Estimates, from a fitted model

pretty sure the ML-estimated elastic constant C33 of PAgF6 is 40.4 GPa

pretty sure the ML-estimated elastic constant C33 of PtBa2F6 is 63 GPa